Estimates for ideal, clean interfaces

ML-predicted r2SCAN+rVV10 gives Pm-3m RuAl(111) on P63/mmc BN(0001) (remark: this method failed a lab check: work of separation) a work of separation of 0.86 J/m². ML-predicted r2SCAN+rVV10 predicts that P63/mmc Al5C3N(0001) on Fd-3m Ge(111) has a work of separation of 0.93 J/m².